Zr12AuZn3 (space group Pmmm) by ML-DFT-r2SCAN → ω_p 2.73 eV
Na2ZrTeS2(111) surface (space group Cmcm, orthorhombic) by ML-r²SCAN+rVV10 → valence band maximum below the vacuum level 4.98 eV